Estimates for ideal, clean interfaces

crystal	method	remark	work of separation [J/m²]
cubic K2S(111)/tetragonal ZrO2(100)	surrogate r2SCAN+rVV10	-	0.47
cubic InTe(100)/tetragonal HfSiS(001)	surrogate r2SCAN+rVV10	-	0.34
tetragonal BaNb4O6(001)/cubic Na(110)	surrogate r2SCAN+rVV10	-	1.16
hexagonal ScTe(10-10)/trigonal HfTe2(0001)	surrogate r2SCAN+rVV10	-	0.22
Pm-3m ThRh3(100) on P21/c Ca3WO6(001)	surrogate r2SCAN+rVV10	this method failed a lab check: work of separation	2.11
cubic BaSnO3(110)/monoclinic Al2O3(100)	surrogate r2SCAN+rVV10	-	0.85
hexagonal Be(0001)/tetragonal Pt3Ge(112)	surrogate r2SCAN+rVV10	-	3.66
I41md NbP(101) on Fm-3m Ca(111)	surrogate r2SCAN+rVV10	-	2.95
P-6m2 NbN(10-12) on R-3m B6As(10-11)	surrogate r2SCAN+rVV10	this method failed a lab check: work of separation	3.21
cubic HgF2(111)/rhombohedral CuInO2(01-12)	surrogate r2SCAN+rVV10	-	1.36
Fd-3m HfMo2(111) on P63/mmc NbSe2(0001)	surrogate r2SCAN+rVV10	-	2.74
I41/amd YSi2(101) on I-42m Cu2HgGeS4(110)	surrogate r2SCAN+rVV10	this method failed a lab check: work of separation	1.88
Os(0001) deposited on MgF2(101) (rutile structure)	surrogate r2SCAN+rVV10	this method failed a lab check: a work of adhesion's change between two substrates	0.71
P42/mnm GeO2(101) on P-421m BaTe3(100)	surrogate r2SCAN+rVV10	-	0.73
hexagonal WN(0001)/hexagonal CuS(0001)	surrogate r2SCAN+rVV10	-	3.21
hexagonal YSi2(10-11)/rhombohedral InSe(0001)	surrogate r2SCAN+rVV10	this method failed a lab check: work of separation	0.3